rhombohedral MgHfPd2 [R-3m, No. 166]
functional: ML-r2SCAN
colour CIELAB (L*): 70